Surrogate-model predictions

According to ML-estimated HSE06, F on O's site next to Re on Zn's site in crystalline InGaZnO4, with Ga and Zn ordered in rows (remark: shallow levels aren't counted) has a +4/+3 level relative to the VBM of 1.27 eV.

According to surrogate HSE06, Sc on Ga's site next to interstitial F in β-Ga2O3 (remark: shallow levels aren't counted) has a E(0/-1) − E_VBM of 1.26 eV.

At the estimated HSE06 level, Ag on the Si sublattice immediately neighbouring Pd at a site normally held by Si in silicon (remark: shallow levels aren't counted) shows a transition level above valence band (0/-1) of 0.62 eV.

According to estimated HSE06, Ca on the Ga site next to Sr substituting for Ga in zinc-blende GaAs (F-43m) (remark: shallow levels aren't counted) has a ε(0/-1) above the valence band maximum of 0.31 eV.

At the surrogate HSE06 level, germanium replacing an aluminum atom next to an extra, interstitial manganese atom in wurtzite AlN (remark: shallow levels aren't counted) shows a thermodynamic +1/0 level above the valence band of 4.34 eV.

According to estimated HSE06, a complex of a Hf atom occupying a Ga site and Hf at a Ga site in zinc-blende GaSb (remark: shallow levels aren't counted) has a ε(+2/0) − E_V of 0.7 eV.

At the ML-HSE06 level, the V_La-Mn_i complex in A-La2O3 (remark: shallow levels aren't counted) shows a position of the 0/-1 level above the VBM of 3.01 eV.

At the ML-HSE06 level, Ti substituting for Ga adjacent to a single F atom replacing N in wurtzite GaN (remark: shallow levels aren't counted) shows a E(+2/+1) − E_VBM of 2.27 eV.

At the ML-HSE06 level, substitutional Ti on the Zr sublattice paired with a vacancy on the Zr site in ZrSiO4 (I41/amd) (remark: shallow levels aren't counted) shows a position of the 0/-2 level above the VBM of 1.58 eV.

According to surrogate HSE06, the Be_i-Na_i complex in cubic Sc2O3 (Ia-3) (remark: shallow levels aren't counted) has a E(+3/+1) − E_VBM of 4.36 eV.

According to ML-estimated HSE06, the 1NN complex of a single C atom replacing W with N at a site normally held by Se in bulk 2H-WSe2 (remark: shallow levels aren't counted) has a transition level for 0/-1 relative to the VBM of 0.36 eV.

According to surrogate HSE06, the C_Se-Cr_i pair in zinc-blende ZnSe (remark: shallow levels aren't counted) has a transition level above valence band (+2/+1) of 0.04 eV.